Estimates, from a fitted model

Each compound, then its ML-estimated formation enthalpy [eV atom⁻¹]
Cu2MgSnSe4 = -0.62
Ge2Au = 0.01
Pd3Pt5 = -0.02
GeCl2 = -0.91
PrH3 = -0.60
Cr2.28Ge0.72S4 = -0.78
Fe1.8Ni0.2O3 = -1.68
MgH4(BrO)2 = -1.36
Ca11Ti2Pb6O27 = -2.49
Li21V3GaN13 = -0.84
Ce0.67Sm0.33O1.9 = -3.80
BiSn3 = -0.06
Xe0.99Ge0.01 = -0.59
Fe17S15 = -0.52
Mn3Ni = -0.14
SbH3 = 0.28